Estimated by a model fitted to DFT

R-3m Sr2NI(0001) on Fm-3m HgF2(111) by ML-predicted r2SCAN+rVV10 => work of separation 0.3 J/m²
Na$_{2}$HgO$_{2}$(001) [I4/mmm]/KAs(001) [P2$_{1}$2$_{1}$2$_{1}$] interface by ML-predicted r2SCAN+rVV10 => work of separation 0.4 J/m²
PdTe(10$\bar{1}$0) [P6$_{3}$/mmc]/TaSi$_{2}$(0001) [P6$_{4}$22] interface by ML-predicted r2SCAN+rVV10 => work of separation 2.2 J/m²
B-terminated ScB$_{2}$(11$\bar{2}$1) covered by Os(0001) by ML-predicted r2SCAN+rVV10 (remark: this method has passed no lab check, and failed one on pairs that react) => work of separation 4.9 J/m²
Pm-3m Ti3AlN(100) on P-6m2 MoP(10-10) by ML-predicted r2SCAN+rVV10 => work of separation 3.2 J/m²
Pm-3n Mo3Ga(110) on Pm-3m SrMg(100) by ML-predicted r2SCAN+rVV10 => work of separation 3 J/m²
NiSi$_{2}$(111) [Fm$\bar{3}$m]/Pt$_{2}$Ge(10$\bar{1}$1) [P$\bar{6}$2m] interface by ML-predicted r2SCAN+rVV10 => work of separation 3 J/m²
Cr$_{3}$C$_{2}$(001) [Pnma]/ZrPtGe(100) [Pnma] interface by ML-predicted r2SCAN+rVV10 => work of separation 4.1 J/m²
Pm-3m CsAu(110) on Pm-3m BaSnO3(110) by ML-predicted r2SCAN+rVV10 => work of separation 1 J/m²
Ga$_{2}$Se$_{3}$(010) [Cc]/ZnS(110) [F$\bar{4}$3m] interface by ML-predicted r2SCAN+rVV10 => work of separation 1.1 J/m²
PtSn(10$\bar{1}$1) [P6$_{3}$/mmc]/La$_{2}$O$_{2}$Te(103) [I4/mmm] interface by ML-predicted r2SCAN+rVV10 (remark: this method failed a lab check: work of separation) => work of separation 1.2 J/m²
Ta-terminated Ta$_{2}$B(001) covered by Rh(001) by ML-predicted r2SCAN+rVV10 (remark: this method has passed no lab check, and failed one on pairs that react) => work of separation 6.1 J/m²
MgCN$_{2}$(01$\bar{1}$2) [R$\bar{3}$m]/RbSmO$_{2}$(10$\bar{1}$4) [R$\bar{3}$m] interface by ML-predicted r2SCAN+rVV10 => work of separation 0.6 J/m²
P6/mmm YCu5(10-10) on P42/mnm TaO2(100) by ML-predicted r2SCAN+rVV10 => work of separation 2.1 J/m²
LaRh(010) [Cmcm]/Ir$_{3}$Si$_{4}$(100) [Pnma] interface by ML-predicted r2SCAN+rVV10 => work of separation 2.8 J/m²
PtSn$_{2}$(110) [Fm$\bar{3}$m]/NbN(10$\bar{1}$0) [P$\bar{6}$m2] interface by ML-predicted r2SCAN+rVV10 => work of separation 0.8 J/m²